These calculated values have been blurred a little, so none is exact

A complex of substitutional F on the O sublattice and N in place of one O atom in hafnon, HfSiO4 was studied in approximate HSE06, where its location of ε(+2/+1) above the valence band edge equals 1.45 eV.
Within approximate HSE06, substitutional C on the Si site in the first coordination shell of the O_N substitutional defect in β-Si3N4 is found to have a thermodynamic charge transition level (-1/-2) from the valence band of 4.02 eV.
The Sn_Ga-H_i complex in InGaZnO4 (space group P2/m) (an ordered alloy) was studied in approximate HSE06, where its thermodynamic charge transition level (+2/0) from the valence band equals 3.49 eV.
Within approximate HSE06, W on In's site next to a vacancy of In in bixbyite In2O3 (space group Ia-3) (remark: the host may rearrange around W_In–v_In(+3)) is found to have a (+3/0) level measured from the valence band maximum of 1 eV.
A platinum atom occupying a silicon site next to zinc on the silicon site in Si-I was studied in approximate HSE06, where its thermodynamic charge transition level (0/-1) from the valence band equals 1.35 eV.
Within approximate HSE06, the Mg_Al-H_i complex in α-Al2O3 is found to have a position of the 0/-2 level above the VBM of 5.31 eV.
Within approximate HSE06, a nearest-neighbor pair of a F_i interstitial and a Be_Ga substitution in wurtzite GaN (remark: Be_Ga–F_i can rearrange into a lower defect) is found to have an energy of the -1/-2 transition above the valence band top of 1.64 eV.
The first-neighbour pair formed by the Lu_Hf substitutional defect and one Y atom in place of a host Hf atom in monoclinic HfO2 (space group P21/c) was studied in approximate HSE06, where its ε(0/-2) − E_V equals 1.33 eV.